# Properties predicted by machine learning for real and hypothetical materials (not first-principles results)

[ML-r2SCAN meta-GGA] ZrAgInGa(010) (Pmmm): E_vac − EF = 4.13 eV